Surrogate-model predictions

cubic diamond (C), Nb_C-C_i complex by ML-estimated HSE06 (remark: shallow levels aren't counted) => ε(+1/0) referenced to the valence band edge 1.87 eV
wurtzite BeO in P63mc, complex of Li replacing a Be atom and a Cl_i interstitial by estimated HSE06 (remark: shallow levels aren't counted) => thermodynamic +1/0 level above the valence band 1.18 eV
HfO2 in P21/c, 0 state of Ti in interstitial configuration, monoclinic by estimated r2SCAN => migration barrier 2.61 eV
4H-SiC, nearest-neighbor pair of substitutional Zr on the Si sublattice and O at a C site by ML-HSE06 => binding energy of the complex formed via O_C(+2) + Zr_Si(0) → O_C–Zr_Si(+2) 1.06 eV
GeO2, interstitially diffusing Cr carrying total charge +1, α-quartz by ML-r2SCAN => rate-limiting migration barrier 0.32 eV
orthorhombic Si2N2O, Ge on the Si site next to interstitial Si by ML-predicted HSE06 => binding energy (positive if they attract) (Ge_Si(0) + Si_i(+2) → Ge_Si–Si_i(+2)) 0.25 eV
zinc-blende AlAs, Br_As-V_As pair in the -1 charge state by estimated HSE06 => migration barrier 2.8 eV
InP, +2 state of Ni in interstitial configuration, zinc-blende by estimated r2SCAN => hopping barrier for long-range diffusion 0.97 eV
CaF2 in Fm-3m, mobile interstitial Mo in the +2 charge state, fluorite-type by ML-estimated r2SCAN => activation energy for migration 2.01 eV
wurtzite GaN, interstitial sodium beside a Mg_Ga substitution by ML-HSE06 => binding energy (positive if they attract) (between neutral defects) 3.68 eV
β-Si3N4, complex of P on the Si sublattice and an interstitial Na atom at nearest-neighbour separation by surrogate HSE06 (remark: shallow levels aren't counted) => -2/-4 level, VBM-referenced 5.69 eV
CuAu-I ordered InGaAs2 in P-4m2, complex of Re substituting for Ga and an O_i interstitial, an ordered alloy by ML-HSE06 (remark: shallow levels aren't counted) => +1/0 level relative to the VBM 0.38 eV